Estimates, from a fitted model

# ML-estimated melting point [kelvins]; ML-estimated formation enthalpy [eV/atom]
CoHfO$_{3}$: 2134, -2.76
DyTaS4: 1661, -1.60
magnesium selenate (Pnma, no. 62): 1142, -1.68
Ho2RhO2: 2070, -2.66
Cs2TeF6 (Fm-3m): 805, -2.56
Tc$_{5}$Si$_{3}$ (I4/mcm, no. 140): 2152, -0.44
Os$_{2}$BaSO$_{8}$: 1250, -1.69
Pd$_{3}$W: 1819, -0.07
Re$_{2}$K$_{4}$PF$_{17}$: 645, -2.74
H$_{3}$PrBr$_{6}$: 472, -1.25
Cs$_{3}$SbMo$_{2}$S$_{8}$: 952, -0.92
Sb$_{2}$Pd$_{3}$S$_{2}$: 988, -0.47
BrGdSe: 1472, -2.13
S2O5: 246, -1.18
NiAg7: 1165, 0.07
Br22Cd3Cu2Tl12: 626, -0.88
LaSr$_{4}$B$_{3}$O$_{10}$: 1813, -3.24
HgGa$_{3}$CsBr$_{12}$: 533, -1.12
CBr$_{3}$: 274, 0.00
MgBaSiSe$_{4}$: 1346, -1.43
Ru$_{5}$Gd: 2109, -0.03
lanthanum monofluoride (Pm$\bar{3}$m, no. 221): 1723, -2.88
Ga$_{2}$EuO$_{4}$: 1751, -2.62
CdCs$_{2}$GeS$_{4}$: 1117, -1.09
EuLa$_{2}$O$_{4}$: 2165, -3.59
VCo$_{2}$: 1523, -0.14
FeZr: 1805, -0.19
iodine(III) fluoride: 355, -1.33
SeAsF$_{5}$: 351, -1.81
Tm26Pd9Ru8: 1407, -0.67
CoIr$_{4}$: 2163, 0.02
In5Pd6B2: 1215, -0.48